Estimated by a model fitted to DFT

Formula & Functional & Remark & Work of separation [J/m²] \\
\hline
Sn(100) on a MgB-terminated MgB$_2$(10$\bar{1}$4) (aluminium diboride type) substrate & ML-estimated r²SCAN+rVV10 & this method has passed no lab check, and failed one on pairs that react & 1.52 \\
C15 NdMg$_2$(100) on top of cubic SrTl(100) & ML-estimated r²SCAN+rVV10 & - & 1.59 \\
orthorhombic InBr(010) on top of cubic Si(111) & ML-estimated r²SCAN+rVV10 & - & 1.09 \\
R-3m PdCoO2(0001) on Pnma TiB(101) & ML-estimated r²SCAN+rVV10 & - & 5.92 \\
monoclinic Ag$_2$SiS$_3$(001) on top of orthorhombic InI(010) & ML-estimated r²SCAN+rVV10 & - & 0.41 \\
P21/m TiS3(10-1) on Cc BiScO3(010) & ML-estimated r²SCAN+rVV10 & - & 0.59 \\
Fm-3m Pt(110) on Fm-3m ScSe(100) & ML-estimated r²SCAN+rVV10 & - & 3.25 \\
hexagonal Hf$_3$Al$_3$C$_5$(0001) on top of cubic ScSe(100) & ML-estimated r²SCAN+rVV10 & - & 1.42 \\
I41/amd Mo2N(001) on P63/mmc Sr(10-10) & ML-estimated r²SCAN+rVV10 & - & 1.73 \\
orthorhombic YSi(010) on top of orthorhombic TiGe$_2$(001) & ML-estimated r²SCAN+rVV10 & - & 2.18 \\
tetragonal TiAl$_3$(101) on top of tetragonal CuMnAs(100) & ML-estimated r²SCAN+rVV10 & - & 2.79 \\
Pb(001) on YPO4(100) (zircon structure) & ML-estimated r²SCAN+rVV10 & this method failed a lab check: a work of adhesion's change between two substrates & 0.38 \\
rhombohedral BaTiO$_3$(11$\bar{2}$0) on top of orthorhombic OsP$_2$(101) & ML-estimated r²SCAN+rVV10 & - & 1.11 \\
tetragonal Ta$_2$Ni(101) on top of orthorhombic K$_2$Se$_3$(110) & ML-estimated r²SCAN+rVV10 & this method failed a lab check: work of separation & 2.78 \\
tetragonal SrHCl(001) on top of orthorhombic Sr$_3$As$_4$(110) & ML-estimated r²SCAN+rVV10 & - & 0.41 \\
orthorhombic Y$_3$TaO$_7$(010) on top of orthorhombic Ag$_2$O$_3$(010) & ML-estimated r²SCAN+rVV10 & - & 1.54 \\
cubic YbHg(110) on top of trigonal Ti$_6$O(0001) & ML-estimated r²SCAN+rVV10 & - & 2.86 \\
orthorhombic YGe$_3$(010) on top of tetragonal SnO$_2$(100) & ML-estimated r²SCAN+rVV10 & this method failed a lab check: work of separation & 2.85 \\
hexagonal Mo$_2$GaC(0001) on top of grossite CaAl$_4$O$_7$(110) & ML-estimated r²SCAN+rVV10 & this method failed a lab check: work of separation & 2.17 \\
I-42d CuInSe2(101) on Fm-3m CsF(110) & ML-estimated r²SCAN+rVV10 & - & 0.42 \\
monoclinic ScNbO$_4$(110) on top of tetragonal InGaSb$_2$(112) [zincblende (110)] & ML-estimated r²SCAN+rVV10 & - & 0.4 \\
hexagonal Ru(10$\bar{1}$1) on top of tetragonal CuAu(101) & ML-estimated r²SCAN+rVV10 & - & 3.91 \\
AgMg(110) on TiN(001) (rock salt structure) & ML-estimated r²SCAN+rVV10 & this method has passed no lab check, and failed one on pairs that react & 1.17 \\
tetragonal TaO$_2$(100) on top of cubic Cs$_2$TeBr$_6$(111) & ML-estimated r²SCAN+rVV10 & this method failed a lab check: work of separation & 0.37 \\